Machine-learning estimates, not calculations

estimated hybrid DFT (HSE06) predicts that the N-F pair (N_O–Fᵢ) in α-alumina (remark: shallow levels aren't counted) has a donor ionization energy (+1/0) of 6.19 eV. ML-estimated hybrid DFT (HSE06) gives B on Zr's site next to interstitial Fe in HfZrO4 (Pc) (an ordered alloy) (remark: shallow levels aren't counted) a (-3/-4) defect level below the bottom of the conduction band of 0.06 eV.